Machine-learning estimates, not calculations

I4₁/amd zirconium silicate (100)/F4̄3m LuNiSb(110) stack by surrogate r2SCAN+rVV10 → work of separation 1.8 J/m²